Rough figures, taken from calculations and perturbed at random.

Modelling Al migration by the vacancy mechanism in BAs (F-43m, zinc-blende, on B's site, paired with a vacancy of B, charge -3) (remark: The r2SCAN search in 216 sites also met a path whose top is at only about 3.4 eV) with approximate r2SCAN, one finds that the 3D migration barrier is 3.6 eV.
For the C–F complex (C_{O}–F_{O}) in bixbyite In2O3 (remark: C_O–F_O(+7) may not be converged), we find the approximate HSE06 metastable E(6+/7+) - E_VBM to be 1.33 eV.
Approximate r2SCAN | Ta migration by the interstitial mechanism in ZrO2 (P21/c, monoclinic, charge +5) (remark: The lowest form's or the saddle's largest moves, in the smaller cell and then in HSE06, add up to over 0.8 Å, so HSE06's value is less sure) | ΔEm ([1 0 1] direction) | 1.58 eV
The value we adopt for the approximate r2SCAN segregation energy per point defect of a (10-12) grain boundary in Ru with C in hole 1 is -0.27 eV.
Density functional theory with approximate HSE06 puts the E_CBM - E(3−/1−) for the Al–Mg complex (Al_{Hf}–Mg_{Hf}) in polar orthorhombic HfO2 (Pca21) (remark: the host may rearrange around Al_Hf–Mg_Hf(-1)) at about 4.69 eV.
The approximate HSE06 value of the metastable E(1+/2+) - E_VBM for the vacancy–H complex (Va_{O}–H_{i}) in sapphire (Al2O3) (remark: the atom fills the vacancy) is about 0.28 eV.
The predicted complex binding energy (neutral pair from neutral constituents, positive = bound) for the C–H complex (C_{O}–H_{i}) in alpha-quartz SiO2 (P3221), using approximate HSE06, is 5.3 eV.
Evaluating the EF − Ev at the interface for Au2Pb on a GaN(000-1) substrate (remark: this method failed its lab check) with approximate r²SCAN with HSE06 band edges gives 1.24 eV.
Our approximate PBE0 estimate of the complex binding energy (Sr_{Hf}²⁻ + Ti_{Hf}¹⁻ -> (Sr_{Hf}-Ti_{Hf})³⁻, positive = bound) for the Sr–Ti complex (Sr_{Hf}–Ti_{Hf}) in HfO2 (Pca21) is 0.10 eV.
As for the Si0.5Ge0.5/Si(111) heterojunction with Tl on an interfacial Ge or Si site (at a coverage of 0.65 × 10¹⁴ atoms cm⁻²) (remark: the alloy is an ordered stand-in), the ΔE_seg (Si0.5Ge0.5 bulk → interface) with approximate r2SCAN comes out at about 0.0 eV.
For the energy at the Si site in bulk Si0.5Ge0.5 relative to the main interface site of the Si0.5Ge0.5/Si(111) heterojunction with Zn on an interfacial Ge or Si site (at a coverage of 1.95 × 10¹⁴ atoms cm⁻²) (remark: the alloy is an ordered stand-in), approximate r2SCAN yields -0.1 eV.
The monovacancy formation energy for diffusion of W-site Ga via W vacancies in bcc W (Im-3m), according to approximate r2SCAN, is 3.7 eV.
Q: What is the approximate HSE06 + SOC valence band step from In0.0625Al0.375Ga0.5625P to In0.6875Ga0.3125P for the InxGa1−xP (x = 0.6875)/In0.0625Al0.375Ga0.5625P heterojunction on a (001) GaAs substrate? A: 0.05 eV.
If you need the free energy of grain boundary segregation for Ca solute in Au at 900 K, approximate r2SCAN gives -0.45 eV.
With the approximate r2SCAN functional, the conduction band step from Si to Si0.5Ge0.5 for the interface of Si0.5Ge0.5 grown on (111) silicon (remark: the alloy is an ordered stand-in) works out to about 0.00 eV.
The approximate HSE06 number for the complex binding energy (EF = Ev + Eg/2, positive = bound) of the B–vacancy complex (B_{Si}–Va_{O}) in hafnon (HfSiO4) is about 2.5 eV.
Based on approximate HSE06, the complex binding energy (neutral pair from neutral constituents, positive = bound) for vanadium on the Si site next to a native C interstitial in 4H-SiC (P63mc) is estimated at about 2.0 eV.
